Machine-learning estimates, not calculations

ML-r2SCAN+rVV10 run on P6/mmm ThNi2(0001) on Im-3m W(100) finished: W_sep = 5.6 J/m²
ML-r2SCAN+rVV10 run on MoTe2(001) (P21/m) with a Ru(0001) (P63/mmc) overlayer finished: W_sep = 1.8 J/m²
ML-r2SCAN+rVV10 run on TlBiS2(0001) (R-3m) with an YGe(001) (Cmcm) overlayer (remark: this method failed a lab check: work of separation) finished: W_sep = 0.7 J/m²
ML-r2SCAN+rVV10 run on ZnTe(100) (F-43m) with a Cs2HgO2(001) (I4/mmm) overlayer finished: W_sep = 0.5 J/m²
ML-r2SCAN+rVV10 run on InP(100) (F-43m) with a ZrO2(001) (P42/nmc) overlayer finished: W_sep = 0.6 J/m²
ML-r2SCAN+rVV10 run on Ta2B(001) (I4/mcm) with a Be(0001) (P63/mmc) overlayer finished: W_sep = 4.3 J/m²
ML-r2SCAN+rVV10 run on Mg(0001) on GaN(11−20) (wurtzite structure) (remark: this method failed its lab check) finished: W_sep = 1.5 J/m²
ML-r2SCAN+rVV10 run on Im-3m Nb(110) on P4/nmm LaOF(101) (remark: this method failed a lab check: work of separation) finished: W_sep = 1.2 J/m²
ML-r2SCAN+rVV10 run on Pmmn Cu3Al(021) on Im-3m Cr(111) finished: W_sep = 3.2 J/m²
ML-r2SCAN+rVV10 run on InGaSb2(100) (P-4m2) [zincblende (110)] with a ZrGe2(010) (Cmcm) overlayer (remark: this method failed a lab check: work of separation) finished: W_sep = 1.3 J/m²
ML-r2SCAN+rVV10 run on P-3m1 Zr5Te6(11-20) on P21/m Nb2Se3(10-1) finished: W_sep = 0.9 J/m²
ML-r2SCAN+rVV10 run on WC(10-10) (P-6m2) with a NbRh3(110) (Pm-3m) overlayer finished: W_sep = 4.8 J/m²
ML-r2SCAN+rVV10 run on ZnSiAs2(100) (I-42d) with a TbMg(100) (Pm-3m) overlayer (remark: this method failed a lab check: work of separation) finished: W_sep = 2.5 J/m²
ML-r2SCAN+rVV10 run on Fdd2 Ag2O3(010) on Fm-3m SrO(100) finished: W_sep = 1.8 J/m²
ML-r2SCAN+rVV10 run on I4/mmm TaNi2(110) on Fm-3m BaF2(111) (remark: this method failed a lab check: work of separation) finished: W_sep = 1.6 J/m²
ML-r2SCAN+rVV10 run on Al(001) bonded to Zr-terminated Zr2SnC(0001) (remark: this method has passed no lab check, and failed one on pairs that react) finished: W_sep = 3.8 J/m²
ML-r2SCAN+rVV10 run on Ag2SO4(001) (Fddd) with a Na(110) (Im-3m) overlayer (remark: this method failed a lab check: work of separation) finished: W_sep = 1.4 J/m²
ML-r2SCAN+rVV10 run on MoSi2(001) (I4/mmm) with a NiS(11-20) (R3m) overlayer finished: W_sep = 2.3 J/m²
ML-r2SCAN+rVV10 run on GaAs(111)A (F-43m) with a NaErS2(0001) (R-3m) overlayer finished: W_sep = 0.6 J/m²
ML-r2SCAN+rVV10 run on Al(111) (Fm-3m) with a ThTe(111) (Pm-3m) overlayer finished: W_sep = 2.1 J/m²
ML-r2SCAN+rVV10 run on SrF2(111) (Fm-3m) with a Mg(0001) (P63/mmc) overlayer (remark: this method failed a lab check: work of separation) finished: W_sep = 0.3 J/m²
ML-r2SCAN+rVV10 run on Ba4Sb2O(001) (I4/mmm) with a Si(100) (Fd-3m) overlayer finished: W_sep = 1.1 J/m²
ML-r2SCAN+rVV10 run on Nb3Ge(111) (Pm-3n) with a K(110) (Im-3m) overlayer finished: W_sep = 0.9 J/m²
ML-r2SCAN+rVV10 run on ScAuSn(110) (F-43m) with a Mo(110) (Im-3m) overlayer (remark: this method failed a lab check: work of separation) finished: W_sep = 3.8 J/m²
ML-r2SCAN+rVV10 run on P63/mmc Li3P(10-10) on P42/mnm FeGa3(111) finished: W_sep = 1.2 J/m²
ML-r2SCAN+rVV10 run on Sr4As2O(101) (I4/mmm) with a V6Si5(110) (Ibam) overlayer (remark: this method failed a lab check: work of separation) finished: W_sep = 1.7 J/m²
ML-r2SCAN+rVV10 run on K2Te(111) (Fm-3m) with a Pm(0001) (P63/mmc) overlayer (remark: this method failed a lab check: work of separation) finished: W_sep = 0.5 J/m²
ML-r2SCAN+rVV10 run on Li3NbO4(100) (I-43m) with a BeTe(100) (F-43m) overlayer finished: W_sep = 1.1 J/m²
ML-r2SCAN+rVV10 run on NdGa2(0001) (P6/mmm) with a NbN(100) (Fm-3m) overlayer finished: W_sep = 2 J/m²
ML-r2SCAN+rVV10 run on HfRu(111) (Pm-3m) with a Ca(111) (Fm-3m) overlayer finished: W_sep = 2.6 J/m²
ML-r2SCAN+rVV10 run on ZnFe2O4(111) (Fd-3m) with a Rb2Te(111) (Fm-3m) overlayer finished: W_sep = 1 J/m²
ML-r2SCAN+rVV10 run on Pbam Y4C5(010) on Im-3m Ta(110) finished: W_sep = 3.8 J/m²